# Estimates from a network trained on simulations for real and hypothetical materials (not simulated directly)

Calculations on hexagonal Ti<sub>2</sub>AlC (0001) with a tetragonal ZnF<sub>2</sub> (101) overlayer with ML-r2SCAN+rVV10 (remark: this method failed a lab check) yield a work of separation W<sub>sep</sub> of 3.7 J m⁻².

Calculations on Pnma SrRuO3(010) on C2/m In2Ge2O7(010), fit 2 with ML-r2SCAN+rVV10 (remark: this method failed a lab check) yield a work of separation W<sub>sep</sub> of 2.1 J m⁻².

With ML-r2SCAN+rVV10, we obtain for trigonal HfS<sub>2</sub> (0001) with a tetragonal ZrS (001) overlayer (remark: this method failed a lab check) a work of separation W<sub>sep</sub> of 0.6 J m⁻².

Calculations on cubic SrS (100) with a rhombohedral NiS (02-21) overlayer with ML-r2SCAN+rVV10 (remark: this method failed a lab check) yield a work of separation W<sub>sep</sub> of 0.7 J m⁻².

With ML-r2SCAN+rVV10, we obtain for Fm-3m HfC(100) on F-43m AlP(110) (remark: this method failed a lab check) a work of separation W<sub>sep</sub> of 1.1 J m⁻².

Calculations on Im-3m Na(110) on Pm-3m KHgF3(110) with ML-r2SCAN+rVV10 (remark: this method failed a lab check) yield a work of separation W<sub>sep</sub> of 2.2 J m⁻².

With ML-r2SCAN+rVV10, we obtain for tetragonal ZnSnAs<sub>2</sub> (110) with a cubic LaPt<sub>2</sub> (111) overlayer (remark: this method failed a lab check) a work of separation W<sub>sep</sub> of 2.2 J m⁻².

Calculations on hexagonal WS<sub>2</sub> (0001) with a C54 RuAl<sub>2</sub> (001) overlayer with ML-r2SCAN+rVV10 (remark: this method failed a lab check) yield a work of separation W<sub>sep</sub> of 0.7 J m⁻².